Output of a DFT surrogate for known or invented materials (not simulated directly).

With ML-r2SCAN+rVV10, we obtain for AlInP2(112) [zincblende (110)] on top of pentatitanium trisilicide (10-10) (remark: this method failed a lab check) a work of separation of 2.89 J/m².
Calculations on YCu5(11-21) on top of calcium carbonate (0001) with ML-r2SCAN+rVV10 (remark: this method failed a lab check) yield a work of separation of 1.08 J/m².
Calculations on manganese arsenide (10-10) on top of barium selenide (100) with ML-r2SCAN+rVV10 (remark: this method failed a lab check) yield a work of separation of 0.44 J/m².
With ML-r2SCAN+rVV10, we obtain for silicon carbide (110) [F-43m] on top of yttrium disilicate (110) (remark: this method failed a lab check) a work of separation of 1.72 J/m².
Calculations on Cmcm ZrSi2(001) on R3m InGaZnO4(11-20) with ML-r2SCAN+rVV10 (remark: this method failed a lab check) yield a work of separation of 1.69 J/m².
With ML-r2SCAN+rVV10, we obtain for platinum diselenide (0001) on top of zirconium silicate (100) (remark: this method failed a lab check) a work of separation of 0.35 J/m².
Calculations on magnesium titanate (01-12) on top of Cu2CdGeTe4(001) with ML-r2SCAN+rVV10 (remark: this method failed a lab check) yield a work of separation of 0.55 J/m².
With ML-r2SCAN+rVV10, we obtain for TmAu(111) on top of KLaTe2(0001) (remark: this method failed a lab check) a work of separation of 0.66 J/m².
Calculations on cesium fluoride (110) on top of tin dioxide (100) with ML-r2SCAN+rVV10 (remark: this method failed a lab check) yield a work of separation of 0.50 J/m².
Calculations on Pt6Si5(001) on top of titanium ditelluride (0001) with ML-r2SCAN+rVV10 (remark: this method failed a lab check) yield a work of separation of 0.93 J/m².
Calculations on nickel monosilicide (011) on top of hexagonal molybdenum disulfide (0001) with ML-r2SCAN+rVV10 (remark: this method failed a lab check) yield a work of separation of 0.65 J/m².
Calculations on strontium germanate (100) on top of NbAu2(10-10), coincidence cell 2 with ML-r2SCAN+rVV10 (remark: this method failed a lab check) yield a work of separation of 2.06 J/m².